Formula & Space group & System & Theory & Result \\
\hline
Zr3Rh2Pd & P4/mmm, No. 123 & - & ML-r²SCAN & permittivity at 633 nm (ε2) 9.4 \\
Bi6NiO12 & P1 & - & ML-HSE06 & predicted least direct gap 1.50 eV \\
SnBi6Te9Se2 & Pnma & - & ML-r2SCAN+rVV10 and r2SCAN & strongest infrared line's intensity 2459 km/mol \\
Ca5Y2Zn10Sn3 & P21 & - & ML-r²SCAN & elastic constant (C11) 102 GPa \\
SrAuGa2Ge & C2/m, No. 12 & - & ML-r²SCAN & lowest plasma frequency 3.29 eV \\
Cd2CuSnMoO7 & P-1 & at 300 K & ML-r2SCAN+rVV10 & four phonon percent of heat carrying phonons scattering 11.4 \\
tetragonal ZnSnAs2(110)/SiO2(001) [I-42d] stack & - & - & ML-r2SCAN+rVV10 & shortest distance across 1.86 Å \\
Al2ZnBi6BPd4 & P-3m1, No. 164 & - & ML-MS2 & volume 23.2 Å³ per atom \\
GeCr5 & Cmmm, No. 65 & - & ML-r²SCAN & Young's modulus 207 GPa \\
trigonal MgO2H2(0001)/monoclinic Te2O5(100) stack & - & - & ML-r2SCAN+rVV10 & shortest distance across 1.91 Å \\
Si12H8MnN2O4 & C2/c, No. 15 & - & ML-r2SCAN+rVV10 & predicted least direct gap 1.82 eV \\
YAgTeS & P2_1, No. 4 & for T = 300 K & ML-r²SCAN & four phonon percent of heat carrying phonons scattering 15.0 \\